Surrogate-model predictions

formula, space group, system, method, result
ZnTe, F-43m, complex formed by a Na interstitial defect and Ga incorporated on the Zn sublattice, surrogate HSE06, "binding energy Eb (Ga_Zn⁻ + Na_i⁺ -> (Ga_Zn–Na_i)⁰, positive if bound) 0.58 eV"
ZrSiO4, I41/amd, La on Si's site next to Li on Si's site, ML-estimated HSE06, "binding energy Eb (La_Si⁻ + Li_Si⁻ -> (La_Si–Li_Si)²⁻, positive if bound) 0.86 eV"
zinc-blende InP, F-43m, As on In's site next to P on In's site, ML-predicted HSE06, "binding energy Eb (As_In⁺ + P_In²⁺ -> (As_In–P_In)³⁺, positive if bound) -0.24 eV"
InGaZnO4, P2/m, "Hf on In's site next to Sc on Zn's site, an ordered alloy", ML-estimated HSE06, "binding energy Eb (neutral defects, positive if bound) -0.12 eV"
alpha-Al2O3, R-3c, interstitial Li next to interstitial O, ML-estimated HSE06, "binding energy Eb (Li_i⁺ + O_i⁰ -> (Li_i–O_i)⁺, positive if bound) 0.33 eV"
α-quartz SiO2, P3_221, complex formed by a Li interstitial defect and Y incorporated on the Si sublattice, surrogate HSE06, "binding energy Eb (Y_Si⁻ + Li_i⁺ -> (Y_Si–Li_i)⁰, positive if bound) 1.51 eV"
4H-SiC, -, complex formed by a F interstitial defect and Ni incorporated on the Si sublattice, estimated HSE06, "binding energy Eb (Ni_Si⁻ + F_i⁺ -> (Ni_Si–F_i)⁰, positive if bound) 1.61 eV"
β-Si3N4, P6_3/m, complex formed by a Be interstitial defect and Be incorporated on the Si sublattice, surrogate HSE06, "binding energy Eb (EF = Ev + Eg/2, positive if bound) 4.07 eV"